ML-DFT (r2SCAN) gives ZrZn on CdS(000-1) an interface energy of -0.90 J/m². ML-DFT (r2SCAN) predicts that V₃Pt deposited on InGaAs₂(001) has an interface energy of 0.95 J/m². ML-DFT (r2SCAN) predicts that VPd2 on Si(110) has an interface energy of -0.83 J/m². ML-DFT (r2SCAN) predicts that Be₅Au deposited on diamond(111) has an interface energy of 2.42 J/m². ML-DFT (r2SCAN) predicts that Ti3Cu4 on ZnTe(110) has an interface energy of 0.33 J/m². ML-DFT (r2SCAN) gives Cd deposited on SiGe(100) an interface energy of 0.72 J/m². ML-DFT (r2SCAN) gives HfRh on GaN(000-1) an interface energy of 0.49 J/m². ML-DFT (r2SCAN) gives NbGe₂ deposited on AlSb(110) an interface energy of 1.16 J/m². ML-DFT (r2SCAN) predicts that YIr on InAlAs2(001) has an interface energy of -0.26 J/m². ML-DFT (r2SCAN) predicts that Pt₃Sn deposited on SiGe(100) has an interface energy of -0.86 J/m². ML-DFT (r2SCAN) gives YNi3 on InGaAs2(001) an interface energy of -0.44 J/m². ML-DFT (r2SCAN) predicts that NbH₂ deposited on Ge(110) has an interface energy of 1.07 J/m². ML-DFT (r2SCAN) predicts that ScCu2Ga on c-BN(001) has an interface energy of 3.06 J/m². ML-DFT (r2SCAN) predicts that NiGa deposited on Ga₂AsP(110) has an interface energy of 0.99 J/m². ML-DFT (r2SCAN) predicts that NiSi₂ deposited on β-Ga₂O₃(100) has an interface energy of 0.50 J/m². ML-DFT (r2SCAN) predicts that NbN deposited on CdTe(001) has an interface energy of 0.30 J/m². ML-DFT (r2SCAN) gives YB12 on ZnO(0001) an interface energy of -2.03 J/m². ML-DFT (r2SCAN) predicts that PdGa₅ deposited on BeTe(001) has an interface energy of 0.36 J/m². ML-DFT (r2SCAN) predicts that ScNiGa2 on Si(110), with segregated S has an interface energy of 0.32 J/m². ML-DFT (r2SCAN) gives PdBi₂ deposited on 6H-SiC(0001) an interface energy of 1.42 J/m². ML-DFT (r2SCAN) gives Tm deposited on CdZnTe₂(001) an interface energy of -1.80 J/m². ML-DFT (r2SCAN) predicts that LuSi deposited on ZnSe(110) has an interface energy of -0.96 J/m². ML-DFT (r2SCAN) gives Cd deposited on ZnO(0001) an interface energy of 0.69 J/m². ML-DFT (r2SCAN) gives NbB₂ deposited on Si(100), with In segregation an interface energy of 1.48 J/m².